ML estimates for real and hypothetical materials.

ML-DFT (r2SCAN) run on Cd3FeLa2Pt4 in P-4m2 finished: shear modulus μ = 20.6 GPa